Approximate values: calculated results with some random noise added.

For the work of separation per unit area for LaCuO2(01-12) on top of AlAs(110), the approximate r2SCAN+rVV10 value is 1.0 J m-2.
The entry for Al on Zn's site next to In on Zn's site in zinc-blende ZnSe (F-43m) records the approximate DFT-HSE06 charge-state transition level (0/2+) referenced to the VBM as about 2.23 eV.
Within the approximate DFT-r2SCAN approximation, the segregation energy E_seg from the AlN interior for AlN on (0001) GaN with Bi substitution for N at the interface (0.71 × 10¹⁴ atoms per square centimeter) takes the value about -1.8 eV.
According to approximate PBE0, the charge-state transition level (-/0) referenced to the VBM for Al on Sn's site next to In on Sn's site in rutile SnO2 (P42/mnm) equals about 1.27 eV.
Evaluating the rigid work of separation for largely disordered NiZr/amorphous ZrO2 (remark: a learned potential made the glass) with approximate DFT-r2SCAN gives about 3.68 J m-2.
[approximate DFT-r2SCAN] The energy barrier for migration within the (0 0 1) plane for Cu hopping between interstitial positions in hexagonal boron nitride (1+ charge state) (remark: The lowest form's or the saddle's largest moves, in the smaller cell and then in HSE06, add up to over 0.8 Å, so HSE06's value is less sure) is about 0.3 eV.
Estimated migration energy (Em) for three-dimensional transport for Br hopping between interstitial positions in corundum alumina (1+ charge state) (approximate DFT-r2SCAN): about 1.41 eV.
For Ga on Zr's site next to Si on Zr's site in monoclinic ZrO2 (P21/c), the binding energy of the complex for Ga_Zr^0 + Si_Zr^0 -> (Ga_Zr–Si_Zr)^0 (isolated defects minus complex) at the approximate PBE0 level of theory is about 0.96 eV.
Method: approximate r2SCAN (Ansatz, unrelaxed, k points: 4); property: n-SBH change; structure: a-Ti0.33Si0.67/Si (contact sample 4, dopant: P_Si, plane 3, site 1, NN: 4 Si); value: -0.8 eV.
Entry for Cr hopping between interstitial positions in α-quartz silica (neutral charge state, unpaired electrons: 4): approximate DFT-r2SCAN upper limit of the migration energy for three-dimensional diffusion = 0.9 eV.
The approximate DFT-HSE06 binding energy of the complex for B_Si^- + V_N^- -> (B_Si–V_N)^2- (isolated defects minus complex) for B on Si's site next to a vacancy of N in β-Si3N4 (P63/m) (remark: B_Si–v_N(-2) has rearranged away from the named sites) is about -0.92 eV.
The approximate DFT-r2SCAN E_bind of the vacancy-impurity complex (attractive if > 0) for V_Ru-mediated W_Ru diffusion in hcp ruthenium is about 0.1 eV.
The charge-state transition level (0/+) referenced to the VBM for V_N in wurtzite gallium nitride, according to approximate DFT-HSE06, is about 2.76 eV.
